Learned estimates of DFT results for real and hypothetical materials (not first-principles results)

Q: What does ML-HSE06 with spin–orbit coupling give for In$_{0.5}$Ga$_{0.5}$As$_{0.9375}$Sb$_{0.0625}$/In$_{0.125}$Ga$_{0.875}$As$_{0.3125}$Sb$_{0.6875}$, pseudomorphic on InP(001) (remark: this method failed a lab check)?
A: The band offset VBM(first layer) − VBM(second layer) is -0.5 eV.

Q: What does ML-HSE06 with spin–orbit coupling give for Ga$_{0.6875}$In$_{0.3125}$As/AlP$_{0.625}$As$_{0.375}$, pseudomorphic on GaAs(001) (remark: this method failed a lab check)?
A: The band offset VBM(first layer) − VBM(second layer) is 0.9 eV.

Q: What does ML-HSE06 with spin–orbit coupling give for In0.375Al0.625As0.625P0.375/AlAs on In0.36Ga0.64As(110) (remark: this method failed a lab check)?
A: The band offset VBM(first layer) − VBM(second layer) is 0.0 eV.

Q: What does ML-HSE06 with spin–orbit coupling give for Al$_{0.875}$In$_{0.125}$N/In$_{0.0625}$Al$_{0.6875}$Ga$_{0.25}$N, pseudomorphic on AlN(0001) (remark: this method failed a lab check)?
A: The band offset VBM(first layer) − VBM(second layer) is 0.0 eV.

Task: estimate the ML-HSE06 with spin–orbit coupling result for Cd$_{0.3125}$Hg$_{0.6875}$S/Cd$_{0.9375}$Hg$_{0.0625}$S, pseudomorphic on InAs(001) (remark: this method failed a lab check).
Answer: band offset VBM(first layer) − VBM(second layer) 0.4 eV

Q: What does ML-HSE06 with spin–orbit coupling give for Cd$_{0.5625}$Zn$_{0.4375}$Se/Zn$_{0.625}$Cd$_{0.375}$S$_{0.0625}$Se$_{0.9375}$, pseudomorphic on GaAs$_{0.3125}$Sb$_{0.6875}$(110) (remark: this method failed a lab check)?
A: The band offset VBM(first layer) − VBM(second layer) is 0.0 eV.

Q: What does ML-HSE06 with spin–orbit coupling give for Zn0.8125Mg0.1875Te/ZnSe0.375Te0.625 on AlSb(110) (remark: this method failed a lab check)?
A: The band offset VBM(first layer) − VBM(second layer) is 0.0 eV.

Q: What does ML-HSE06 with spin–orbit coupling give for Ga$_{0.125}$Al$_{0.875}$As/InP, pseudomorphic on GaAs(001) (remark: this method failed a lab check)?
A: The band offset VBM(first layer) − VBM(second layer) is -0.2 eV.

Task: estimate the ML-HSE06 with spin–orbit coupling result for InN/In$_{0.125}$Al$_{0.75}$Ga$_{0.125}$N, pseudomorphic on Al$_{0.375}$Ga$_{0.625}$N(0001) (remark: this method failed a lab check).
Answer: band offset VBM(first layer) − VBM(second layer) 1.2 eV

Q: What does ML-HSE06 with spin–orbit coupling give for MgTe/Mg$_{0.75}$Cd$_{0.25}$Te, pseudomorphic on CdTe(110) (remark: this method failed a lab check)?
A: The band offset VBM(first layer) − VBM(second layer) is -0.2 eV.

Q: What does ML-HSE06 with spin–orbit coupling give for Ga$_{0.125}$In$_{0.875}$As/In$_{0.375}$Al$_{0.625}$As$_{0.875}$Sb$_{0.125}$, pseudomorphic on In$_{0.125}$Ga$_{0.875}$As(001) (remark: this method failed a lab check)?
A: The band offset VBM(first layer) − VBM(second layer) is 0.2 eV.

Task: estimate the ML-HSE06 with spin–orbit coupling result for AlP$_{0.25}$As$_{0.75}$/Ge, pseudomorphic on AlAs(110) (remark: this method failed a lab check).
Answer: band offset VBM(first layer) − VBM(second layer) -1.3 eV

Q: What does ML-HSE06 with spin–orbit coupling give for Ga$_{0.1875}$Al$_{0.8125}$As/In$_{0.625}$Ga$_{0.375}$As$_{0.0625}$P$_{0.9375}$, pseudomorphic on GaAs(001) (remark: this method failed a lab check)?
A: The band offset VBM(first layer) − VBM(second layer) is -0.1 eV.

Task: estimate the ML-HSE06 with spin–orbit coupling result for Cd$_{0.75}$Hg$_{0.25}$Te/Cd$_{0.1875}$Zn$_{0.8125}$Te, pseudomorphic on Zn$_{0.375}$Cd$_{0.625}$Te(001) (remark: this method failed a lab check).
Answer: band offset VBM(first layer) − VBM(second layer) 0.1 eV

Task: estimate the ML-HSE06 with spin–orbit coupling result for In0.4375Al0.3125Ga0.25As/InAs0.125P0.875 on GaSb(001) (remark: this method failed a lab check).
Answer: band offset VBM(first layer) − VBM(second layer) 0.2 eV

Task: estimate the ML-HSE06 with spin–orbit coupling result for GaSb/Hg$_{0.6875}$Mg$_{0.3125}$Se$_{0.8125}$Te$_{0.1875}$, pseudomorphic on InAs(001) (remark: this method failed a lab check).
Answer: band offset VBM(first layer) − VBM(second layer) 0.9 eV

Q: What does ML-HSE06 with spin–orbit coupling give for Cd0.375Mg0.625S0.9375Te0.0625/Al0.375Ga0.625As0.5P0.5 on MgS(110) (remark: this method failed a lab check)?
A: The band offset VBM(first layer) − VBM(second layer) is -1.3 eV.

Q: What does ML-HSE06 with spin–orbit coupling give for InP/Ga$_{0.8125}$Al$_{0.1875}$P, pseudomorphic on ZnS$_{0.8125}$Se$_{0.1875}$(110) (remark: this method failed a lab check)?
A: The band offset VBM(first layer) − VBM(second layer) is 0.6 eV.

Q: What does ML-HSE06 with spin–orbit coupling give for GaSb$_{0.6875}$As$_{0.3125}$/Al$_{0.9375}$Ga$_{0.0625}$As$_{0.875}$Sb$_{0.125}$, pseudomorphic on InP(001) (remark: this method failed a lab check)?
A: The band offset VBM(first layer) − VBM(second layer) is 0.8 eV.

Q: What does ML-HSE06 with spin–orbit coupling give for Al$_{0.25}$In$_{0.75}$As/ZnS, pseudomorphic on Hg$_{0.25}$Mg$_{0.75}$Se(001) (remark: this method failed a lab check)?
A: The band offset VBM(first layer) − VBM(second layer) is 0.9 eV.

Q: What does ML-HSE06 with spin–orbit coupling give for Ga$_{0.8125}$In$_{0.1875}$Sb/In$_{0.3125}$Al$_{0.6875}$As$_{0.4375}$Sb$_{0.5625}$, pseudomorphic on InAs(001) (remark: this method failed a lab check)?
A: The band offset VBM(first layer) − VBM(second layer) is 0.6 eV.

Task: estimate the ML-HSE06 with spin–orbit coupling result for Al$_{0.6875}$In$_{0.3125}$As/AlSb$_{0.25}$As$_{0.75}$, pseudomorphic on In$_{0.375}$Ga$_{0.625}$As(001) (remark: this method failed a lab check).
Answer: band offset VBM(first layer) − VBM(second layer) -0.2 eV

Q: What does ML-HSE06 with spin–orbit coupling give for CdTe$_{0.375}$S$_{0.625}$/Cd$_{0.9375}$Hg$_{0.0625}$Se, pseudomorphic on ZnTe(001) (remark: this method failed a lab check)?
A: The band offset VBM(first layer) − VBM(second layer) is 0.3 eV.

Task: estimate the ML-HSE06 with spin–orbit coupling result for Ga$_{0.9375}$In$_{0.0625}$As/Ga$_{0.125}$Al$_{0.875}$N, pseudomorphic on GaN(0001) (remark: this method failed a lab check).
Answer: band offset VBM(first layer) − VBM(second layer) 1.6 eV